Surrogate-model predictions

{"formula": "cubic MgPd(111)/antifluorite Rh₂P(100) interface", "xc": "surrogate r2SCAN+rVV10", "work of separation [J/m²]": 3.19}